Surrogate-model predictions

crystal  method  remark  work of separation [J m⁻²]
hexagonal yttrium disilicide (10$\bar{1}$0) on top of titanium dioxide (100) [P4$_2$/mnm]  ML-r2SCAN+rVV10  this method failed a lab check: work of separation  0.7
orthorhombic AuSn$_4$(110) on top of orthorhombic tantalum monoboride (010)  ML-r2SCAN+rVV10  -  3.4